Estimates, from a fitted model

# ML-estimated thermal conductivity κ [W/(m K)]; ML-estimated melting temperature T_m [kelvin]; ML-estimated bulk modulus [GPa]; ML-estimated Debye temperature [K]
ZrK2TeO6 = 6.4, 1942, 150, 600
Ga1.97Fe0.03O3 = 11.5, 1985, 190, 560
Li0.92Ag0.08InSe2 = 2.68, 1158, 35, 220
CoYSb = 2.45, 1668, 100, 310
Yb3SbFeS7 = 1.17, 1437, 63, 260
MgAs2Cd2 (P-3m1, No. 164) = 1.73, 1185, 56, 230
BaSe2S5 = 0.96, 690, 19, 190
Bi4F15Rb3 = 0.82, 916, 40, 230
Nb4Sr3GeO11 = 6.0, 1930, 160, 480
LaSSbSe2 = 0.87, 1253, 47, 210
Fddd Ga2Ru0.7Se0.3 = 3.40, 1309, 110, 340
MgGeP2 = 21.5, 1318, 71, 400
VMgP = 8.4, 1813, 100, 470
ordered GeSe0.5S1.5 = 3.21, 878, 16, 200
AgYbW2O8 = 2.54, 1617, 120, 320
Ti3S6Sb = 1.95, 1379, 50, 320
ErSr4B3O10 (Cm, No. 8) = 1.59, 1798, 80, 410
Zr0.76Ti0.24CoSb = 11.7, 1850, 130, 390
B0.95Ga0.05Sb = 116, 1382, 100, 450
Ga2SrSe4 = 1.43, 1290, 35, 220
Mn0.97Fe0.005Ga0.015Mg0.005SiO3 = 3.01, 1525, 110, 560
InSbSe4 = 1.11, 871, 31, 170
W6Mn2Y3K3S28 = 1.72, 1153, 31, 210
Ca0.2Mg0.8SnO3 = 4.72, 2047, 170, 580
Ga5La3O12 = 4.62, 1933, 140, 450
Hg3Bi2(SeCl4)2 = 0.377, 663, 24, 130
ZrI4 (C2/c, No. 15) = 0.76, 708, 11, 110
NiAlBaO3F = 3.48, 1901, 100, 430
CdBi2Se4 = 0.78, 1040, 46, 170
ZnH4SbO2F5 = 0.87, 564, 31, 290
Ca1.9Ge0.1H3Br = 2.81, 1156, 37, 390
AlCa3As3 = 1.94, 1648, 51, 320